Estimates, from a fitted model

ML-estimated out-of-plane lattice constant [Å]
YCo2B2C (I4/mmm, #139) 10.5
LaNb6Sn6 (P6/mmm, #191) 9.4
InOsSc (P-62m, #189) 4.42
CsInO2 (R-3c, #167) 12.4
Ba2CdSeO6 (I4/m, #87) 8.4
PtNiO2 (R-3m, #166) 14.9
SiBi (P63mc, #186) 10.0
BaCaPF (P4/nmm, #129) 13.0
Sc0.36Al0.64N (P63mc, #186) 6.4
CeCuCdAs2 (P-3m1, #164) 7.5
TaK2F6 (P-3m1) 5.1
Cs6K3GaAs4 (P63/mmc, #194) 14.0
NdSi4Fe (P-62m, #189) 4.75
MgNb2Zn3S9 (P-3c1, #165) 15.1
Sm6FeBi2 (P-62m, #189) 5.1
Ho0.17Y0.83Ni5 (P6/mmm, #191) 4.62